Surrogate-model predictions

Compound	Method	Work of separation [J/m²]
D03-ordered Fe3Al (110) grown on tetragonal Pt2Si (112)	ML-estimated r2SCAN+rVV10	4.22